- VMnAs in No. 62: ML-r²SCAN Debye temperature θD 415 K
- GaFe₄Co₅CuPb₄ in No. 123: ML-r²SCAN universal anisotropic index 2.09